Formula, Symmetry, Case, Method, Remark, Ionization potential [eV]
NaYTi₂Ge₂O₁₀, "C2, No. 5", (100) face, ML-r2SCAN, -, 7.08
Mg₃(AsO₄)₂·8H₂O, "C2/c, No. 15", (010) face, ML-r²SCAN+rVV10, -, 6.82
CsTmZnTe₃, "Cmcm, No. 63", (110) face, ML-r²SCAN+rVV10, 4f levels left out, 4.18
Tl₂BeGeTe₄, "C2/c, No. 15", (001) face, ML-r²SCAN+rVV10, -, 4.76
Ba₁₂HgFe₅O₁₈, "P1̄, No. 2", (011) face, ML-r2SCAN, -, 2.33
Sr₃Al₃NiIr₃O₁₃, "R3̄, No. 148", (011̄2) face, ML-r2SCAN, -, 3.82
SmHgW₂S₈, "P1̄, No. 2", (001) face, ML-r²SCAN+rVV10, 4f levels left out, 5.87
Li2Mo3S4, P-1, (100) surface, ML-r2SCAN, -, 3.86